Si2AlTe2NCl4 in C2/c, monoclinic was studied in ML-r2SCAN+rVV10, where its effective mass of electrons equals 1.09 m_e. La9ScFe2Ir2Os in P2_1, monoclinic was studied in ML-r²SCAN, where its estimated Eg equals 0.00 eV. Si22H28Cu2N4O10Te2 in P-1, triclinic was studied in ML-r2SCAN+rVV10, where its hole mass equals 5.4 m_e. Within an ML model of a learned potential, a-SrO–SiO2–TiO2 (50 mol% SrO, 41 mol% SiO2, 9 mol% TiO2) is found to have a mass density (ρ) of 3.67 g/cc. TbTeF in P2_13, cubic was studied in ML-r²SCAN, where its ε_inf equals 6.46. Within ML-HSE06, Ca2CdN2 in Cc, monoclinic is found to have an estimated Eg of 1.41 eV. Within ML-r2SCAN+rVV10, Ag6MgS4 in P4_2/nmc, tetragonal is found to have an effective mass of electrons of 0.244 m_e. Within an ML model of a learned potential, a-SiO2-TiO2 (molar ratio 56:44) is found to have a mass density (ρ) of 2.82 g/cc. lanthanum gallate (120) (orthorhombic perovskite type) with a lead(111) overlayer was studied in ML-r2SCAN+rVV10 with HSE06 band edges, where its ΦBn equals 2.10 eV. A magnesium-on-zinc substitution (Mg_Zn) in AgZn2AlS4 in I-42m, tetragonal was studied in ML-DD-RSH-CAM (remark: further charges may be stable), where its E(0/-1) - E_VBM equals 3.82 eV. the (100) NaFeSe2 surface in C2/c, monoclinic was studied in ML-r²SCAN, where its surface energy σ equals 0.20 J m-2. Within ML-r2SCAN+rVV10 with HSE06 band edges, cubic hafnium oxide (111) with a tetragonal tungsten monoboride (001) overlayer (remark: this method failed a lab check) is found to have a ΦBn of 2.03 eV. P4/nmm BiOCl(001) on Pn-3m Cu2O(110) was studied in ML-r2SCAN+rVV10 with HSE06 band edges, where its valence-band edge of BiOCl above that of Cu2O equals -3.17 eV. Within ML-r2SCAN with HSE06's shift, a-Mg26Hf26Se48 (at.%) (remark: a learned potential made the glass; this method failed a lab check) is found to have an estimated Tauc gap of 2.64 eV. Within ML-r2SCAN+rVV10 with HSE06 band edges, monolayer gallium telluride on a titanium nitride (100) electrode (remark: this method failed a lab check) is found to have a ΦBn of 0.18 eV. Zr4Ta8Zn3Se8S16 in I2_13, cubic was studied in ML-r²SCAN, where its heat of formation equals -1.26 eV atom⁻¹.